Neural-network predictions for materials that may not exist (not first-principles results)

Q: What does ML-r2SCAN+rVV10 give for non-crystalline 81.7TiO$_{2}$·13.6BaO·4.7P$_{2}$O$_{5}$ (remark: a learned potential made the glass)?
A: The Young's modulus of elasticity is 93 GPa.

Task: estimate the ML-r2SCAN+rVV10 result for a single strontium impurity atom in Sb (R$\bar{3}$m).
Answer: E$_{sol}$ relative to the pure solute element -1.16 eV

Task: estimate the ML-HSE06 result for La$_{3}$Cd$_{3}$Cu$_{2}$B$_{19}$O$_{38}$ (P2$_{1}$/c).
Answer: high-frequency relative permittivity 3.00

Q: What does ML-r2SCAN+rVV10 give for amorphous Ta84B16 oxide (remark: a learned potential made the glass)?
A: The Young's modulus of elasticity is 86 GPa.

Task: estimate the ML-r2SCAN+rVV10 result for the tetragonal VNi$_{3}$(101)/trigonal MgAl$_{2}$C$_{2}$(0001) interface (remark: this method failed a lab check).
Answer: work of separation 3.15 J m-2

Q: What does an ML model of the study of adsorption in HSE06+D4 (starting from r2SCAN's structures) give for the (130) surface of LiIrSi2O6 (C2/c)?
A: The HSE06-D4 adsorption energy of CO is -2.90 eV.

Q: What does ML-r2SCAN+rVV10 give for Cs$_{3}$Bi$_{2}$Br$_{3}$Cl$_{6}$ (P$\bar{3}$m1)?
A: The formation energy is -1.67 eV/atom.

Q: What does ML-r²SCAN give for a neutral Ga vacancy in SmGa4Au (F-43m) (Ga-rich)?
A: The E$_{f}$ is 0.01 eV.

Q: What does ML-HSE06 give for Cu$_{3}$Pt$_{3}$Cs$_{8}$ (R$\bar{3}$m)?
A: The estimated band gap E$_{g}$ is 0.00 eV.

Q: What does ML-r²SCAN give for Np$_{2}$O$_{2}$Se (P$\bar{3}$m1)?
A: The hole effective mass m$_{h}$* is 5.3 m₀.

Q: What does ML-r2SCAN+rVV10 give for NiAuTe (C2/m)?
A: The estimated band gap E$_{g}$ is 0.00 eV.

Q: What does ML-r2SCAN+rVV10 with HSE06 band edges give for the Al$_\text{Cd}$ defect in ordered Mg$_{0.25}$Cd$_{0.75}$Te (Amm2) (under the most favorable growth conditions for the defect) (remark: further charges may be stable)?
A: The formation energy with the Fermi level at midgap is -0.05 eV.

Task: estimate the ML-r²SCAN result for (NO$_{2}$)PtF$_{6}$ (Cmmm) (remark: without LO-TO splitting).
Answer: highest Γ-point phonon frequency 2076 cm⁻¹

Q: What does ML-HSE06 give for Cl on O's site in Mg3HgO4 (Cmmm) (remark: further charges may be stable)?
A: The ε(+/0) − E$_{v}$ is 2.16 eV.

Q: What does ML-HSE06 give for Al$_{4}$SnSiAs$_{4}$ (P3m1)?
A: The formation energy is -0.43 eV/atom.

Q: What does ML-r²SCAN give for KYAl$_{4}$CN$_{6}$ (P2$_{1}$/m)?
A: The direction-averaged coefficient of linear thermal expansion (CLTE) at 300 K is 6.0 ×10⁻⁶ K⁻¹.

Q: What does ML-r²SCAN give for TcTa$_{4}$S$_{8}$ (P6$_{3}$/mmc)?
A: The bulk elastic modulus is 100 GPa.

Task: estimate the ML model of a learned potential result for non-crystalline Ga$_{9}$Ge$_{21}$S$_{70}$.
Answer: ρ 2.53 g/cm^3

Q: What does ML-r2SCAN with HSE06 band edges give for the PtSb–Si(111) interface (remark: this method failed a lab check)?
A: The φ$_{Bn}$ is 0.70 eV.

Task: estimate the ML-r2SCAN+rVV10 result for C$_{17}$H$_{17}$NO$_{2}$Mo (P2$_{1}$).
Answer: CBM effective mass 10.0 m₀

Q: What does ML-r²SCAN give for Na$_{3}$Li$_{6}$V$_{5}$S$_{18}$ (Pmm2)?
A: The CBM effective mass is 7.0 m₀.

Task: estimate the ML-HSE06 result for CuPO$_{4}$·5H$_{2}$O (P$\bar{1}$).
Answer: estimated band gap E$_{g}$ 4.42 eV

Q: What does ML-r²SCAN give for CaScCu$_{2}$Ge$_{2}$ (P$\bar{3}$m1)?
A: The ħω_p is 3.63 eV.

Q: What does ML-r2SCAN with HSE06 band edges give for the Ru$_{2}$P–GaN(10$\bar{1}$0) interface (remark: this method failed a lab check)?
A: The φ$_{Bn}$ is 1.04 eV.

Task: estimate the ML-r2SCAN+rVV10 with HSE06 band edges result for an orthorhombic HfGeTe$_{4}$(010)/cubic PbS(111) stack.
Answer: ΔE$_{v}$ (film relative to the substrate) -0.38 eV

Q: What does ML-r2SCAN+D3 give for amorphous As44Ge10Se41S5 (remark: a learned potential made the glass)?
A: The form. energy is -0.03 eV/atom.

Q: What does ML-HSE06 give for RhErS$_{3}$ (Pca2$_{1}$) (remark: 4f levels left out)?
A: The estimated band gap E$_{g}$ is 1.40 eV.

Q: What does ML-r2SCAN+rVV10 give for the As$_{2}$S$_{3}$ homobilayer (remark: this method failed a lab check)?
A: The work of separation is 0.261 J m-2.

Q: What does ML-r²SCAN give for Ca$_{11}$Zn$_{21}$Cu$_{7}$BiRh (P4mm)?
A: The bulk elastic modulus is 57 GPa.

Q: What does ML-PBEsol+SOC give for Au$_{2}$GaBi (Pmmn)?
A: The electrical resistivity at 300 K is 24.7 μΩ·cm.

Q: What does ML-HSE06 give for Ge$_{4}$SnSe$_{3}$ (I4/mmm)?
A: The estimated band gap E$_{g}$ is 0.00 eV.

Task: estimate the ML-r²SCAN result for the ZrRh$_{3}$–Ge(111) interface.
Answer: γ$_{int}$ 0.02 J m-2